Approximate values from a learned model for real and hypothetical materials (not calculations)

With ML-r²SCAN+rVV10 with HSE06 band edges, we obtain for P63mc CdSe(10-10) on R-3m RbPrO2(10-14) (remark: 4f levels left out) a ΔEv (CdSe relative to RbPrO2) of 0.4 eV.